Machine-learning estimates, not calculations

According to ML-estimated r2SCAN+rVV10, cubic Cu<sub>3</sub>NbSe<sub>4</sub>(100) covered by tetragonal NdOBr(001) has a separation work of 0.48 J/m^2.
According to ML-estimated r2SCAN+rVV10, orthorhombic BaBr<sub>2</sub>(100) covered by monoclinic NbTe<sub>2</sub>(20-1) (remark: this method failed a lab check: work of separation) has a separation work of 0.25 J/m^2.
At the ML-estimated r2SCAN+rVV10 level, Pmn21 TaIrTe4(001) on Fm-3m Cu(111) shows a separation work of 1.08 J/m^2.
According to ML-estimated r2SCAN+rVV10, Cr(110) on MoB2(10−14) (rhombohedral MoB2 structure) (remark: this method has passed no lab check, and failed one on pairs that react) has an ideal work of separation (W<sub>sep</sub>) of 4.37 J/m^2.
According to ML-estimated r2SCAN+rVV10, Fm-3m TiN(100) on P63/mmc MnAs(10-11) has a separation work of 1.32 J/m^2.
According to ML-estimated r2SCAN+rVV10, orthorhombic HfSi(210) covered by CsCl-type NdZn(100) has a separation work of 2.53 J/m^2.
According to ML-estimated r2SCAN+rVV10, Rh(001) on top of PbWO<sub>4</sub>(101) (scheelite type) (remark: this method failed a lab check: a work of adhesion's change between two substrates) has an ideal work of separation (W<sub>sep</sub>) of 1.05 J/m^2.
According to ML-estimated r2SCAN+rVV10, NaTl-type LiGa(110) covered by bcc V(110) has a separation work of 3.31 J/m^2.